{"compound": "amorphous 90.5Y2O3–9.5HfO2 (mol%)", "method": "ML-r2SCAN", "remark": "a learned potential made the glass", "static dielectric constant": 18}
{"compound": "YAl2As3", "space_group": "P63mc", "method": "ML-r2SCAN", "shear modulus [GPa]": 37}